Pnma PtSi(011) on Fm-3m PbSe(100) by ML-r²SCAN+rVV10 with HSE06 band edges (remark: this method failed a lab check) → n-type SBH -0.21 eV
Cs$_2$Se$_3$ (110) contacted by CuS$_2$ (110) by ML-r²SCAN+rVV10 with HSE06 band edges (remark: this method failed a lab check) → n-type SBH 1.24 eV
ZrGeTe$_4$ (010) contacted by Mg (0001) by ML-r²SCAN+rVV10 with HSE06 band edges (remark: this method failed a lab check) → n-type SBH 0.34 eV
AlN (11-20) contacted by Ta (110) by ML-r²SCAN+rVV10 with HSE06 band edges (remark: this method failed a lab check) → n-type SBH 2.37 eV
tetragonal BaTiO$_3$ (110) contacted by Cs (110) by ML-r²SCAN+rVV10 with HSE06 band edges (remark: this method failed a lab check) → n-type SBH -0.01 eV
P63/mmc Ti3AlC2(0001) on I-42m Cu2ZnGeS4(110) by ML-r²SCAN+rVV10 with HSE06 band edges (remark: this method failed a lab check) → n-type SBH 0.64 eV
Fm-3m HoAs(100) on P4mm BaTiO3(100) by ML-r²SCAN+rVV10 with HSE06 band edges (remark: this method failed a lab check; 4f levels left out) → n-type SBH 0.15 eV
HfS$_2$ (0001) contacted by NiSi$_2$ (111) by ML-r²SCAN+rVV10 with HSE06 band edges (remark: this method failed a lab check) → n-type SBH 0.20 eV
BiCuS$_2$ (001) contacted by In (101) by ML-r²SCAN+rVV10 with HSE06 band edges (remark: this method failed a lab check) → n-type SBH -0.06 eV
Fm-3m Co2MnSi(111) on P63/mmc WSe2(0001) by ML-r²SCAN+rVV10 with HSE06 band edges (remark: this method failed a lab check) → n-type SBH 0.49 eV
AlNbO$_4$ (001) contacted by K (110) by ML-r²SCAN+rVV10 with HSE06 band edges (remark: this method failed a lab check) → n-type SBH 0.15 eV
TiCoSb (110) contacted by TbTe (100) by ML-r²SCAN+rVV10 with HSE06 band edges (remark: this method failed a lab check; 4f levels left out) → n-type SBH 0.65 eV
K$_3$Sb (10-11) contacted by HoRh (100) by ML-r²SCAN+rVV10 with HSE06 band edges (remark: this method failed a lab check; 4f levels left out) → n-type SBH -0.13 eV
Sb$_2$Se$_3$ (100) contacted by PdCoO$_2$ (0001) by ML-r²SCAN+rVV10 with HSE06 band edges (remark: this method failed a lab check) → n-type SBH 0.65 eV
As$_2$Te$_3$ (100) contacted by Pd (100) by ML-r²SCAN+rVV10 with HSE06 band edges (remark: this method failed a lab check) → n-type SBH 0.30 eV
P-3m1 PtTe2(0001) on P-4m2 AlGaAs2(100) [zincblende (110)] by ML-r²SCAN+rVV10 with HSE06 band edges (remark: this method failed a lab check) → n-type SBH 1.03 eV
Cu$_3$VS$_4$ (110) contacted by LaSe (100) by ML-r²SCAN+rVV10 with HSE06 band edges (remark: this method failed a lab check) → n-type SBH 0.45 eV
CuBr (110) contacted by Al (100) by ML-r²SCAN+rVV10 with HSE06 band edges (remark: this method failed a lab check) → n-type SBH 1.14 eV
ZrMo$_2$O$_8$ (001) contacted by Bi (0001) by ML-r²SCAN+rVV10 with HSE06 band edges (remark: this method failed a lab check) → n-type SBH 0.34 eV
TiS$_2$ (0001) contacted by V$_2$GaC (0001) by ML-r²SCAN+rVV10 with HSE06 band edges (remark: this method failed a lab check) → n-type SBH 0.18 eV
MoO$_3$ (100) contacted by PrCd (100) by ML-r²SCAN+rVV10 with HSE06 band edges (remark: this method failed a lab check; 4f levels left out) → n-type SBH 0.12 eV
Ca$_3$SnO (100) contacted by TbHg (100), lattice match 3 by ML-r²SCAN+rVV10 with HSE06 band edges (remark: this method failed a lab check; 4f levels left out) → n-type SBH 0.57 eV
P63/mmc Pt2B(0001) on P3121 GaPO4(0001) by ML-r²SCAN+rVV10 with HSE06 band edges (remark: this method failed a lab check) → n-type SBH 2.80 eV
Pm-3m NiAl(110) on Fm-3m HgF2(111) by ML-r²SCAN+rVV10 with HSE06 band edges (remark: this method failed a lab check) → n-type SBH -0.23 eV
Pm-3m NdHg(100) on Pca21 PtGeSe(010) by ML-r²SCAN+rVV10 with HSE06 band edges (remark: this method failed a lab check; 4f levels left out) → n-type SBH 0.23 eV
Fm-3m ScS(100) on Pmc21 InGaN2(110) [wurtzite (10-10)] by ML-r²SCAN+rVV10 with HSE06 band edges (remark: this method failed a lab check) → n-type SBH -0.34 eV
InP (100) contacted by Cu (111) by ML-r²SCAN+rVV10 with HSE06 band edges (remark: this method failed a lab check) → n-type SBH 0.58 eV
LiO (11-20) contacted by Al (110) by ML-r²SCAN+rVV10 with HSE06 band edges (remark: this method failed a lab check) → n-type SBH 1.18 eV
BaSnO$_3$ (100) contacted by CuAl$_2$ (110) by ML-r²SCAN+rVV10 with HSE06 band edges (remark: this method failed a lab check) → n-type SBH -0.66 eV
BaAl$_2$O$_4$ (0001) contacted by Ni$_5$Ge$_3$ (001) by ML-r²SCAN+rVV10 with HSE06 band edges (remark: this method failed a lab check) → n-type SBH 2.12 eV
BeSe (111)A contacted by ZrW$_2$ (100) by ML-r²SCAN+rVV10 with HSE06 band edges (remark: this method failed a lab check) → n-type SBH 1.26 eV
Bi$_2$GeTe$_4$ (0001) contacted by Pd$_2$Si (10-10) by ML-r²SCAN+rVV10 with HSE06 band edges (remark: this method failed a lab check) → n-type SBH -0.40 eV